Within ML-r2SCAN meta-GGA, Sc5SbN4 (space group I4/m) is found to have a cohesive energy with spin-orbit coupling of 6.0 eV/atom. Within ML-r2SCAN meta-GGA, ScRhAu2 (space group I4/mmm) is found to have a cohesive energy with spin-orbit coupling of 4.8 eV/atom. Within ML-r2SCAN meta-GGA, the thallium hafnium nitride Tl2Hf3N4 (space group P-3m1) is found to have a cohesive energy with spin-orbit coupling of 5.7 eV/atom. the Ba-Ni-Sn compound Ba3Ni2Sn4 (space group C2/m) was studied in ML-r2SCAN meta-GGA, where its cohesive energy with spin-orbit coupling equals 3.6 eV/atom. Within ML-r2SCAN meta-GGA, ScTa3Sb2Pt2 (space group I4/mmm) is found to have a cohesive energy with spin-orbit coupling of 5.9 eV/atom. Within ML-r2SCAN meta-GGA, Na2Sb2SF10 (space group P21/c) is found to have a cohesive energy with spin-orbit coupling of 3.7 eV/atom. the Li-Er-Sn compound LiErSn (space group P63mc) was studied in ML-r2SCAN meta-GGA, where its cohesive energy with spin-orbit coupling equals 3.6 eV/atom. TaRh4Pt7 (space group P-1) was studied in ML-r2SCAN meta-GGA, where its cohesive energy with spin-orbit coupling equals 5.6 eV/atom. the Au-Al-Bi compound Au5Al2Bi (space group Immm) was studied in ML-r2SCAN meta-GGA, where its cohesive energy with spin-orbit coupling equals 3.5 eV/atom. Within ML-r2SCAN meta-GGA, the strontium iridium tungsten antimonide Sr2Ir4WSb3 (space group P-4m2) is found to have a cohesive energy with spin-orbit coupling of 4.9 eV/atom. the bismuth nickel niobium oxide Bi6NiNb3O18 (space group P1) was studied in ML-r2SCAN meta-GGA, where its cohesive energy with spin-orbit coupling equals 4.9 eV/atom. Within ML-r2SCAN meta-GGA, the La-Ir-Zn compound La2Ir2Zn (space group Immm) is found to have a cohesive energy with spin-orbit coupling of 5.1 eV/atom. Within ML-r2SCAN meta-GGA, Ti2TaMn (space group P4mm) is found to have a cohesive energy with spin-orbit coupling of 5.0 eV/atom. the La-Y-Pt-Au compound La10Y5Pt12Au3 (space group Immm) was studied in ML-r2SCAN meta-GGA, where its cohesive energy with spin-orbit coupling equals 5.6 eV/atom. the Co-W-Pt compound Co2WPt (space group P4/mmm) was studied in ML-r2SCAN meta-GGA, where its cohesive energy with spin-orbit coupling equals 5.5 eV/atom. Within ML-r²SCAN+rVV10, the sodium bismuth lithium chloride Na2BiLiCl6 (space group R3) is found to have a cohesive energy with spin-orbit coupling of 3.1 eV/atom. Within ML-r²SCAN+rVV10, Ca2SnBr6 (space group P-31m) is found to have a cohesive energy with spin-orbit coupling of 3.5 eV/atom. Within ML-r2SCAN meta-GGA, the Sr-Fe-Cu-Au compound Sr8FeCuAu2 (space group I4mm) is found to have a cohesive energy with spin-orbit coupling of 2.7 eV/atom. Within ML-r2SCAN meta-GGA, TaNb6Co4SbAs2 (space group Amm2) is found to have a cohesive energy with spin-orbit coupling of 5.5 eV/atom. Within ML-r2SCAN meta-GGA, Ta2CrGe4Ru2C3 (space group P1) is found to have a cohesive energy with spin-orbit coupling of 6.0 eV/atom. the Sc-Pd-Au compound ScPd5Au2 (space group Pbam) was studied in ML-r2SCAN meta-GGA, where its cohesive energy with spin-orbit coupling equals 4.5 eV/atom. Within ML-r²SCAN+rVV10, ZrTi7Zn4Sn28O8 (space group P3m1) is found to have a cohesive energy with spin-orbit coupling of 4.1 eV/atom. Within ML-r2SCAN meta-GGA, the beryllium aluminum oxide Be2Al6O11 (space group P21) is found to have a cohesive energy with spin-orbit coupling of 6.4 eV/atom. the Sc-Ag-Ga compound Sc2AgGa3 (space group R-3m) was studied in ML-r2SCAN meta-GGA, where its cohesive energy with spin-orbit coupling equals 3.7 eV/atom.